Estimates, from a fitted model

# ML-estimated elastic constant C13 [GPa]; ML-estimated total thermal conductivity [W/(cm K)]; ML-estimated formation enthalpy [eV/atom]; ML-estimated characteristic Debye temperature [K]
Ba3Hf3Mo2O13 93 0.027 -3.20 420
B2Pt 208 0.41 -0.08 400
Mg0.93Mn0.07H2O2 (P-3m1) 10.1 0.10 -1.87 560
Sr(LiO)2 42.6 0.064 -2.45 550
Na0.12Li1.88SiF6 25.5 0.030 -3.43 440
TbCoP5 (P4/mmm) 61 0.072 -0.73 490
YNi2B2Zr 98 0.21 -0.66 470
Mo5SiB1.3C0.7 198 0.18 -0.34 490
Rb3Cu2Br7 10.6 0.0067 -1.29 130
Zn2Ag 69 1.1 -0.07 280
Dy0.96Y0.04 23.9 0.08 -0.06 180
NaGaSe2 18.9 0.016 -1.02 210
OsC 224 0.78 0.12 460
Eu0.2Ho0.8 22.5 0.060 -0.04 150
Dy0.9La0.1 24.3 0.077 -0.05 170
Sr2GeO4 (strontium orthogermanate) 57 0.026 -2.86 400
LiGe3 35.0 0.23 -0.12 320